ML-r²SCAN gives Cs2TiPd6Pt4 (I4/mmm) a B_0 of 53 GPa.

ML-r²SCAN predicts that TmHo₇O₁₂ (011) (C2/c) (from the bulk band edges) (remark: 4f levels left out) has a valence band maximum below the vacuum level of 6.21 eV.

ML-r²SCAN with HSE06 band edges gives a Zn vacancy (V(Zn)) in RbZn₃Te₂ (C2/m) (remark: further charges may be stable) a trap level E_t − E_v (1-/0) of 0.23 eV.

ML-r²SCAN gives Ce₂MgCu₂ (P4/mbm) a modulus of elasticity in shear of 19.2 GPa.

ML-r²SCAN with HSE06's shift gives amorphous bismuth niobium aluminum germanium oxide (Nb/(Bi+Nb+Al+Ge) = 0.18, Al/(Bi+Nb+Al+Ge) = 0.09, Ge/(Bi+Nb+Al+Ge) = 0.08) (remark: a learned potential made the glass; this method failed a lab check) a predicted Tauc gap of 3.57 eV.

ML-r²SCAN gives CsAu₃P₂ (001) (Pmmn) a vacuum work function of 2.83 eV.

ML-r²SCAN predicts that Ag4NiO5 (I4/m) has a modulus of elasticity in shear of 33.4 GPa.

ML-r²SCAN predicts that amorphous silicon germanium zirconium aluminum oxide (Ge/(Si+Ge+Zr+Al) = 0.16, Zr/(Si+Ge+Zr+Al) = 0.13, Al/(Si+Ge+Zr+Al) = 0.1) (remark: a learned potential made the glass) has a zero-frequency dielectric constant of 5.45.

ML-r²SCAN predicts that InAs₃O₉ (R3̄m) has a hole effective mass m_p* of 4.0 m0.

ML-r²SCAN+U and HSE06 predicts that Ba₂FeO₃ (Immm) has an electronic dielectric constant of 4.36.

ML-r²SCAN+rVV10 predicts that monolayer MoSSe (S side down) on TiSe2 has an unrelaxed W_sep of 0.28 J/m^2.

ML-HSE gives amorphous As52Ba48 oxynitride with 9% N (remark: a learned potential made the glass) a predicted energy gap including band tails of 4.05 eV.

ML-r²SCAN predicts that MgCuO₂ (110) (I4̄2d) (from the bulk band edges) has a valence band maximum below the vacuum level of 5.06 eV.

ML-RPBE predicts that Mg₇Ga (0001) (P6̄m2) has a N adsorption energy (RPBE) of -0.42 eV.

ML-r²SCAN gives CrNb on top of a-ZrO₂ (remark: a learned potential made the glass; this method failed a lab check) a metal gate effective work function of 3.91 eV.

ML-r²SCAN gives Cu₃P₇ (Im3̄m) a predicted band gap E_g of 0.43 eV.